ML estimates (not calculations).

Calculations on PbSiO4 (I41/amd, #141) with ML-r2SCAN yield an isotopically pure average lattice thermal conductivity at 300 K (r2SCAN, BTE) of 7.6 W m-1 K-1.

With ML-r2SCAN with HSE06 band edges, we obtain for a film of Pt3Sn on diamond(111) (remark: this method failed a lab check) an electron injection barrier of 4.24 eV.

Calculations on amorphous Se78Y19Al3 oxide with ML-r2SCAN (remark: a learned potential made the glass) yield a ΔE_f of -1.88 eV/atom.

With ML-r2SCAN+rVV10, we obtain for Nb3MoSe8 (Pm) an estimated E_gap of 0.00 eV.